| compound | space group | functional | bulk modulus B [GPa] |
|---|---|---|---|
| Sr4Mg3Si2Rh2 | I-4 | ML-r²SCAN | 40 |
| AuAlSeS | I2_12_12_1 | ML-GGA-PBEsol | 36 |
| scandium indium iridium oxide (ScInIrO6) | P321 | ML-r²SCAN | 173 |
| C15H16O2S | P-1 | ML-r2SCAN+rVV10 | 12 |